Estimated by a model fitted to DFT

## α-quartz silicon dioxide (space group P3_221, No. 154), Zn_Si-Fe_Si pair
ML-DFT-HSE06 results
binding energy Eb for (Fe_Si–Zn_Si) (q = +1) formed from Fe_Si (q = +1) + Zn_Si (q = 0) (positive if bound): 1.08 eV

## α-beryllia, H_i-In_Be pair
ML-predicted DFT-HSE06 results
binding energy Eb for neutral pair from neutral constituents (positive if bound): 4.95 eV

## B4 zinc(II) oxide, Hf_Zn-Ba_Zn pair
surrogate DFT-HSE06 results
binding energy Eb for neutral pair from neutral constituents (positive if bound): 0.13 eV

## zinc-blende ZnSe (space group F-43m), Ba on Zn's site next to P on Se's site
estimated DFT-HSE06 results
binding energy Eb for neutral pair from neutral constituents (positive if bound): 0.37 eV

## zinc-blende SiGe, Se_Si-Al_Si pair, long-range-ordered alloy
estimated DFT-HSE06 results
binding energy Eb for neutral pair from neutral constituents (positive if bound): 1.14 eV

## monoclinic gallium(III) oxide, N_O-As_O pair
ML-estimated DFT-HSE06 results
binding energy Eb for neutral pair from neutral constituents (positive if bound): 1.49 eV

## hexagonal gallium(III) nitride, Fe_Ga-Cl_N pair
ML-predicted DFT-HSE06 results
binding energy Eb for neutral pair from neutral constituents (positive if bound): 1.81 eV

## cubic gallium(III) phosphide, Te_P-Mo_Ga pair
surrogate DFT-HSE06 results
binding energy Eb for neutral pair from neutral constituents (positive if bound): 1.3 eV